These calculated values have been blurred a little, so none is exact.

For the (Cl_{O} + N_{O}) complex in corundum (alumina) (remark: Cl_O–N_O(+4) may not be converged; the host may rearrange around Cl_O–N_O(+4)), we find the approximate DFT (r2SCAN) (+4/+2) defect level above the top of the valence band to be 0.08 eV.
For a system consisting of a Σ11(113) grain boundary in Ir with O in hole 1, the approximate r²SCAN (Ansatz, on a learned potential's structure, mesh ang: 24) average segregation energy per defect is -1.83 eV.
For a system consisting of the (H_{i} + O_{i}) complex in α-alumina (R-3c, #167) (remark: the host may rearrange around H_i–O_i(-3)), the approximate hybrid DFT (HSE06) (-1/-3) defect level above the top of the valence band is about 6.75 eV.
Property: valence band offset (bottom layer relative to the top layer); system: the 2D heterostructure GeH/SiH (remark: this method failed a lab check: barrier for holes); approximate r²SCAN+rVV10 with HSE06 band edges value: about -0.3 eV.
[approximate hybrid DFT (HSE06)] The E(impurity at interface) − E(impurity in bulk Ge) for Be in place of Ge or Si at the interface of Ge on Si(001) (1.69×10¹⁴ per cm²) is about 0.27 eV.
When the (Vac_{Al} + H_{i}) complex in rhombohedral lanthanum aluminate (remark: the host may rearrange around v_Al–H_i(0)) is treated with approximate hybrid DFT (HSE06), the association energy (positive = bound) for neutral defects is 6.49 eV.
